# Estimates from a network trained on simulations for materials that may not exist (not first-principles results)

We ran ML-r2SCAN+rVV10 on Ia-3 In2O3(100) on Pbca HfO2(010), fit 2 (remark: this method failed a lab check) and found that its work of separation is 1.93 J m-2.

When hexagonal CrSb (0001)/orthorhombic LaOS (201) is calculated with ML-r2SCAN+rVV10 (remark: this method failed a lab check), the work of separation is 1.88 J m-2.

When β-Mo2N (101)/orthorhombic Ta3N5 (001) is calculated with ML-r2SCAN+rVV10 (remark: this method failed a lab check), the work of separation is 4.07 J m-2.

When rutile IrO2 (110)/benitoite-type BaTiSi3O9 (0001) is calculated with ML-r2SCAN+rVV10 (remark: this method failed a lab check), the work of separation is 1.99 J m-2.